Surrogate-model predictions

baddeleyite-type hafnium oxide, O–Mg complex (O_i–Mg_Hf) by surrogate HSE06 => binding energy (positive if they attract) (Mg_Hf(-2) + O_i(0) → Mg_Hf–O_i(-2)) 0.6 eV